Estimates from a network trained on simulations for possibly hypothetical materials.

compound & space group & system & functional & remark & result \\
\hline
SbMnTiS4 & Imma & (121) surface & ML-DFT-r2SCAN & - & surface formation energy 0.34 J/m^2 \\
Rb$_2$Li$_2$SiO$_4$ & P$\bar{1}$, no. 2 & (010) face, from the bulk band edges & ML-DFT-r2SCAN & - & IP 3.27 eV \\
trigonal SrMg$_2$Sb$_2$(0001) contacted by tetragonal NbP(101) & - & - & ML-r2SCAN+rVV10 with HSE06 band edges & this method failed a lab check & n-type Schottky barrier height 0.54 eV \\
SrCa$_3$SnSi & Pmn2$_1$, no. 31 & (010) face & ML-RPBE & - & ΔE_H (RPBE) -0.33 eV \\
PdS$_2$ monolayer on a Ca$_2$N electrode & - & - & ML-r2SCAN+rVV10 with HSE06 band edges & this method failed a lab check & n-type Schottky barrier height 0.69 eV \\
amorphous As28Te68S4 & - & - & ML-r2SCAN+rVV10 & a learned potential made the glass & formation energy per atom 0.12 eV/atom \\
Ti$_4$C$_3$ & Cmmm, no. 65 & - & ML-DFT-r2SCAN & - & electron-phonon resistivity at 300 K 20.9 uOhm cm \\
Zr$_{12}$Sn$_2$TcSiO$_{32}$ & P1, no. 1 & - & ML-DFT-r2SCAN & without LO-TO splitting & highest optical phonon frequency at Γ 825 cm⁻¹ \\